Machine-learning estimates for possibly hypothetical materials (not simulated directly).

1. Ba1 Cu2 Ge1 S4 in P3121, no. 152: ML-r²SCAN estimated band gap 1.5 eV
2. amorphous Si85Co15 oxide: ML-r2SCAN with HSE06's shift (remark: a learned potential made the glass; this method failed a lab check) estimated Tauc gap 5.2 eV
3. P-3m1 MgCl2(0001) on top of Fm-3m CaO(100): ML-r2SCAN+rVV10 (remark: this method failed a lab check) work of separation 0.2 J/m²
4. Ca1 Cu2 O4 Ra1 in P4/mmm, no. 123: ML-r2SCAN+U mean electron effective mass 0.8 electron masses
5. Ag2 O3 Se1 in P21/c, no. 14, fluorine substitutional on oxygen: ML-HSE (remark: further charges may be stable) transition level above valence band (+1/0) 1.9 eV
6. AgFe/a-SiO2: ML-r²SCAN (remark: a learned potential made the glass) unrelaxed work of separation 0.2 J/m²
7. Cd1 Ni1 Se1 Te1 in Cc, no. 9: ML-G0W0 with spin-orbit coupling estimated band gap 0.7 eV
8. amorphous Co80Sn16Mo4 (at.%): ML-r²SCAN (remark: a learned potential made the glass) formation energy 0.2 eV/atom
9. P42/mnm IrO2(100) on Pnma YF3(010): ML-r2SCAN+rVV10 with HSE06 band edges (remark: this method failed a lab check) electron barrier 4.8 eV
10. film of Cd(0001) on WO3(001) (monoclinic tungsten trioxide structure): ML-r2SCAN+rVV10 with HSE06 band edges electron barrier 0.3 eV
11. PbI2 monolayer in contact with TaN(110): ML-r2SCAN+rVV10 with HSE06 band edges (remark: this method failed a lab check) electron barrier 1.0 eV
12. film of In(101) on SrMoO4(001) (scheelite structure): ML-r2SCAN+rVV10 (remark: this method failed a lab check) work of separation 0.4 J/m²
13. CdCr2Se4 in C2/m: ML-r²SCAN formation energy -0.8 eV per atom
14. Ce7 Cu2 O16 in Fddd, no. 70: ML-r2SCAN+U+rVV10 formation energy -3.3 eV per atom
15. film of Os(0001) on SnO(001) (litharge structure): ML-r2SCAN+rVV10 (remark: this method failed a lab check) work of separation 2.0 J/m²
16. a-Hf2Ga2O7/InSb: ML-r2SCAN with hybrid band edges (remark: a learned potential made the glass; this method failed a lab check) electron barrier 2.5 eV